Ca1 Fe1 O8 S2 (C2/m), Mn substitutional on S by ML-DD-RSH-CAM (remark: further charges may be stable) -> (−/0) CTL above the VBM 2.7 eV
Al3 O6 Y1 (P21/c), Mg substitutional on Y by ML-DFT-HSE06 (remark: further charges may be stable) -> (−/0) CTL above the VBM 0.9 eV
Ag3Al2V3O12 (Ia-3d), Al on V's site by ML-DFT-HSE06 (remark: further charges may be stable) -> (−/0) CTL above the VBM 0.7 eV
ZnIn2O4 (Fd-3m), Li on Zn's site by ML-DD-RSH-CAM (remark: further charges may be stable) -> (−/0) CTL above the VBM 1.5 eV
Co2 Hf1 Sb2 Ti1 (Pm), vanadium substitutional on Co by ML-DFT-HSE06 (remark: further charges may be stable) -> (−/0) CTL above the VBM 0.9 eV
6H-Ba4Ta2O9 (P63/m), C substitutional on O by ML-DFT-HSE06 (remark: further charges may be stable) -> (−/0) CTL above the VBM 3.2 eV
magnesium selenate (Cmcm), Li substitutional on Mg by ML-r2SCAN with HSE06 band edges (remark: further charges may be stable) -> (−/0) CTL above the VBM 1.6 eV
strontium yttrium oxide (P-6), La substitutional on Sr by ML-r2SCAN with HSE06 band edges (remark: further charges may be stable) -> (−/0) CTL above the VBM 5.0 eV
Ir1 Li1 S2 (P-3m1), Ir on the S site by ML-DFT-HSE06 (remark: further charges may be stable) -> (−/0) CTL above the VBM 1.1 eV
SrMnOSe (P21/m), interstitial H by ML-DFT-HSE06 (remark: further charges may be stable) -> (−/0) CTL above the VBM 2.1 eV
SrRu2Te5 (Pca21), N on Te's site by ML-DFT-HSE06 (remark: further charges may be stable) -> (−/0) CTL above the VBM 0.5 eV
NaGePS4 (Pna21), S on Ge's site by ML-DFT-HSE06 (remark: further charges may be stable) -> (−/0) CTL above the VBM 1.6 eV
Hf1 O8 Si2 Zr1 (I-4m2), Nb substitutional on Zr by ML-DFT-HSE06 (remark: further charges may be stable) -> (−/0) CTL above the VBM 5.7 eV
Nb2 S9 (P-1), N substitutional on S by ML-r2SCAN+rVV10 with HSE06 band edges (remark: further charges may be stable) -> (−/0) CTL above the VBM 0.9 eV
Ba1 N1 S4 V3 (P21/c), C substitutional on N by ML-r2SCAN with HSE06 band edges (remark: further charges may be stable) -> (−/0) CTL above the VBM 0.8 eV
Br1 Cu1 Hg1 Se1 (Pmma), interstitial H by ML-DFT-HSE06 (remark: further charges may be stable) -> (−/0) CTL above the VBM 1.1 eV